Calculated results with some random noise added

- monoclinic HfO2, S on O's site next to Sr on Hf's site: approximate HSE06 (remark: S_O–Sr_Hf(+4) may not be converged) transition level for +4/+2 relative to the VBM 1.78 eV